However they are worded, all statements below give machine-learned estimates of the named method's results, not calculations or measurements. Some random noise has been added.

If you need the relaxed adhesion energy (work per area to split the interface, minimized over which surface keeps the impurity) for the Co(0001)/ThO₂(111) (fluorite structure) interface with 1/3 ML of N (remark: this method failed a lab check: a work of adhesion's change between two substrates), estimated r2SCAN+rVV10 gives 0.82 J m-2.
Applied to the Cr(110)/CaF₂(111) (fluorite structure) interface with F at 3.9 atoms per nm² (remark: this method failed a lab check: a work of adhesion's change between two substrates), estimated r2SCAN+rVV10 gives the impurity-modified work of separation as 0.6 J m-2.
Going by estimated r2SCAN, the relaxed separation energy per unit area for Ag(001) on IrO₂(100) (rutile structure) with 7.1e14 atoms/cm² of O between them (remark: not checked against measurements) should be about 1.5 J m-2.
Q: What is the estimated r2SCAN relaxed film-substrate work of separation for an interface holding 1.2e15 atoms/cm² of S between Cr(110) and Pb-terminated PbTiO₃(100) (tetragonal perovskite structure) (remark: not checked against measurements)? A: 0.1 J m-2.
The estimated r2SCAN number for the relaxed interfacial work of separation of a layer of Pd(111) on a substrate of PtCoO₂(112̄0) (delafossite structure) with F at 0.61 monolayer coverage sandwiched between them (remark: not checked against measurements) is 1.8 J m-2.
With exchange and correlation described by estimated r2SCAN, the work of separation after relaxation for the interface between Pt(001) and RuO₂(101) (rutile structure) containing 1.2e15 atoms/cm² of F (remark: not checked against measurements) is 1.41 J m-2.
Density functional theory with estimated r2SCAN puts the relaxed work of adhesion for a layer of TiAl(101) on a substrate of Pd-terminated PdCoO₂(0001) (delafossite structure) with an amount of O equivalent to 0.60 ML sandwiched between them (remark: not checked against measurements) at about 3.2 J m-2.
Within estimated r2SCAN, the work of separation (relaxed separated slabs minus the joined interface, per unit area, with the impurity on its preferred side) for the Ta(110)/YAlO₃(100) (orthorhombic perovskite structure) stack with N at 3.9 atoms per nm² between the layers (remark: not checked against measurements) comes to about 1.43 J m-2.
The work of separation (relaxed separated slabs minus the joined interface, per unit area, with the impurity on its preferred side) that estimated r2SCAN assigns to Ag(001) bonded to V-terminated SrVO₃(001) (cubic perovskite structure) with a sheet density of 1.2e15 B atoms per cm² in between (remark: not checked against measurements) is 1.7 J m-2.
Estimated r2SCAN+rVV10 predicts the work of separation (relaxed separated slabs minus the joined interface, per unit area, with the impurity on its preferred side) for Au(111) in contact with Nb-terminated NbB₂(0001) (aluminium diboride structure) across an interface containing an amount of S equivalent to 0.46 ML (remark: this method has passed no lab check, and failed one on pairs that react) to be 1.28 J m-2.
The work of separation (relaxed, with the impurity staying on whichever surface gives the lower energy) that estimated r2SCAN+rVV10 assigns to the interface between Cu(001) and MoB(112) (α-MoB structure) containing B at a dose of 3.9e14 cm^-2 (remark: this method has passed no lab check, and failed one on pairs that react) is about 3.84 J m-2.
